Estimated by a model fitted to DFT

formula & symmetry & case & theory & remark & result \\
\hline
HfSiO4 & I41/amd & As on O's site next to Y on Hf's site & surrogate HSE06 & shallow levels aren't counted & (-1/-2) level measured from the valence band maximum 3.55 eV \\
CaF2 & Fm-3m & one F atom in place of a host Ca atom paired with substitutional Li on the Ca site at nearest-neighbour distance & ML-HSE06 & - & charge-conserving binding energy for F_Ca(+3) + Li_Ca(0) → F_Ca–Li_Ca(+3) 0.78 eV \\
bixbyite In2O3 & - & scandium in place of one indium atom paired with yttrium on the indium site & estimated HSE06 & shallow levels aren't counted & energy of the +1/0 transition above the valence band top 0.39 eV \\
wurtzite GaN & - & nearest-neighbor pair of an extra, interstitial Li atom and Ge substituting for Ga & ML-predicted HSE06 & shallow levels aren't counted & ε(+2/0) referenced to the valence band edge 3.19 eV \\
4H-SiC & - & Au_Si-S_C complex & ML-predicted HSE06 & shallow levels aren't counted & energy of the 0/-1 transition above the valence band top 2.04 eV \\
α-Al2O3 & - & Ag_Al-Cu_i complex & ML-predicted HSE06 & shallow levels aren't counted & +2/+1 level, VBM-referenced 0.8 eV \\
c-Si & - & Cl at an interstitial site next to the Fe interstitial & estimated HSE06 & shallow levels aren't counted & (+1/0) level measured from the valence band maximum 0.98 eV \\
monoclinic HfO2 & - & W-on-Hf substitution in the first coordination shell of Nb substituting for Hf & ML-HSE06 & shallow levels aren't counted & (+2/+1) level measured from the valence band maximum 3.3 eV \\
Al & Fm-3m & I_Al + V_Al complex, fcc & ML-estimated r2SCAN & - & diffusion barrier 1.07 eV \\
Hf0.5Zr0.5O2 in hafnia's polar orthorhombic form, with Hf and Zr in alternate (001) planes & - & complex of Fe on the Zr sublattice and substitutional In on the Zr site at nearest-neighbour separation & estimated HSE06 & - & charge-conserving binding energy for Fe_Zr(-2) + In_Zr(-1) → Fe_Zr–In_Zr(-3) -0.2 eV \\
cubic BN & - & Ga atom occupying a N site next to an extra, interstitial B atom & ML-predicted HSE06 & shallow levels aren't counted & ε(0/-1) above the valence band maximum 3.42 eV \\
monoclinic ZrO2 & P21/c & nearest-neighbour pair of a single Co interstitial and the N-on-O substitution & ML-estimated HSE06 & shallow levels aren't counted & transition level above valence band (+6/+4) 1.07 eV \\
w-AlN & - & Mn on Al's site next to P on N's site & ML-estimated HSE06 & - & energy gain upon Mn_Al(0) + P_N(0) → Mn_Al–P_N(0) 0.84 eV \\
quartz-type GeO2 & - & F substituting for O and a single S atom replacing O on neighbouring sites & surrogate HSE06 & - & complex binding energy, F_O(+1) + S_O(+2) → F_O–S_O(+3) -0.71 eV \\
zinc-blende GaAs & - & nearest-neighbor pair of a fluorine atom occupying an arsenic site and boron replacing a gallium atom & ML-predicted HSE06 & shallow levels aren't counted & +2/0 ionization level above the VBM 0.69 eV \\
diamond-cubic Ge & Fd-3m & nearest-neighbor pair of interstitial O and a Na_i interstitial & surrogate HSE06 & - & defect-pair binding energy for Na_i(+1) + O_i(0) → Na_i–O_i(+1) 0.37 eV \\
α-quartz SiO2 & P3221 & single Si vacancy and a single N atom replacing O side by side & ML-predicted HSE06 & shallow levels aren't counted & CBM-referenced depth of ε(0/-1) 4.01 eV \\
CdTe & F-43m & W(i) carrying total charge +1, zinc-blende & surrogate r2SCAN & - & migration barrier 0.87 eV \\
β-Ga2O3 & - & complex of the Li_i defect and one Ti atom in place of a host Ga atom at nearest-neighbour separation & estimated HSE06 & - & binding energy evaluated at the conduction band's bottom 0.03 eV \\
crystalline InGaZnO4, with Ga and Zn ordered in rows & - & Sr_Ga-W_In complex & estimated HSE06 & - & complex binding energy, Sr_Ga(-1) + W_In(+2) → Sr_Ga–W_In(+1) 0.71 eV \\
zinc-blende ZnTe & - & S_Te-V_Te pair & ML-predicted HSE06 & - & complex binding energy with E_F at the conduction band's bottom 0.24 eV \\
β-Si3N4 & - & C_N-Se_N pair & ML-HSE06 & - & association energy for C_N(-1) + Se_N(-1) → C_N–Se_N(-2) -0.24 eV \\
zircon, ZrSiO4 & - & Hf on Si's site next to W on Si's site & ML-HSE06 & - & binding energy (positive if they attract) (Hf_Si(0) + W_Si(-1) → Hf_Si–W_Si(-1)) 0.26 eV \\
diamond & - & vacancy of C next to interstitial Cu & surrogate HSE06 & shallow levels aren't counted & -1/-2 transition level relative to the CBM (downward) 0.59 eV \\